| compound | space group | functional | estimated gap slope with log volume [eV] |
|---|---|---|---|
| BaSr2Br4Cl2F24 | P2_1, monoclinic | ML-r²SCAN | 0.23 |